Rough figures, taken from calculations and perturbed at random.

Density functional theory with approximate HSE06 with spin–orbit coupling puts the CBM of Al0.875Ga0.125As0.4375Sb0.5625 relative to Al0.125Ga0.875As0.4375Sb0.5625 for the Al0.125Ga0.875As0.4375Sb0.5625/Al0.875Ga0.125As0.4375Sb0.5625 heterojunction, pseudomorphic on InP(001) at about 0.5 eV.
In the case of In0.25Al0.625Ga0.125Sb/In0.75Al0.0625Ga0.1875As0.375Sb0.625 on AlSb(001), the CBM of In0.75Al0.0625Ga0.1875As0.375Sb0.625 relative to In0.25Al0.625Ga0.125Sb from approximate HSE06 with spin–orbit coupling is about -0.77 eV.
The approximate dielectric-dependent hybrid with spin–orbit coupling value of the CBM of β-AlGaO3 relative to β-AlIn0.25Ga0.75O3 for the β-AlGa0.75In0.25O3/β-AlGaO3 heterojunction, pseudomorphic on β-Al0.25Ga1.75O3(−201) is 0.09 eV.
The entry for the GaSb/Ga0.5625Al0.4375Sb heterojunction, pseudomorphic on GaSb(110) records the approximate HSE06 with spin–orbit coupling CBM of Al0.4375Ga0.5625Sb relative to GaSb as about 0.5 eV.
Approximate HSE06 with spin–orbit coupling | InAs/In0.75Ga0.25As on InAs(001) | CBM of In0.75Ga0.25As relative to InAs | about 0.02 eV
The approximate HSE06 with spin–orbit coupling result for the CBM of CdS0.125Se0.875 relative to MgSe0.75Te0.25 of the MgTe0.25Se0.75/CdSe0.875S0.125 heterojunction, pseudomorphic on GaSb(001) is -1.30 eV.
The approximate HSE06 with spin–orbit coupling functional places the CBM of Si0.0625Ge0.9375 relative to GaAs for the GaAs/Ge0.9375Si0.0625 heterojunction, pseudomorphic on GaAs(110) (remark: this method failed a lab check: barrier for electrons) at about 0.0 eV.
Applied to AlAs0.5625Sb0.4375/Al0.1875Ga0.8125As0.5625Sb0.4375 on InP(001), approximate HSE06 with spin–orbit coupling gives the CBM of Al0.1875Ga0.8125As0.5625Sb0.4375 relative to AlAs0.5625Sb0.4375 as about -0.17 eV.
What does approximate HSE06 with spin–orbit coupling give for the CBM of MgS relative to Zn0.875Mg0.125Se of the Mg0.125Zn0.875Se/MgS heterojunction, pseudomorphic on GaAs(001)? 0.4 eV.
As for the Sn0.03125Si0.96875/Ge0.78125Si0.21875 heterojunction, pseudomorphic on Si0.75Ge0.25(001), the CBM of Si0.21875Ge0.78125 relative to Si0.96875Sn0.03125 with approximate HSE06 with spin–orbit coupling comes out at about 0.3 eV.
The predicted CBM of InAs relative to InAs0.625P0.375 for the InP0.375As0.625/InAs heterojunction, pseudomorphic on GaSb(110), using approximate HSE06 with spin–orbit coupling, is 0.2 eV.
For the CBM of ZnSe0.75Te0.25 relative to Ge0.96875Sn0.03125 of the Sn0.03125Ge0.96875/ZnTe0.25Se0.75 heterojunction, pseudomorphic on GaAs(110) (remark: this method failed a lab check: barrier for electrons), approximate HSE06 with spin–orbit coupling yields about 0.18 eV.
The approximate HSE06 with spin–orbit coupling functional places the CBM of In0.25Ga0.75As0.5Sb0.5 relative to AlSb for the AlSb/In0.25Ga0.75As0.5Sb0.5 heterojunction, pseudomorphic on GaSb(110) at about -1.2 eV.
System: the InAs/InP0.875As0.125 heterojunction, pseudomorphic on GaSb(110); functional: approximate HSE06 with spin–orbit coupling; CBM of InAs0.125P0.875 relative to InAs: 0.36 eV.
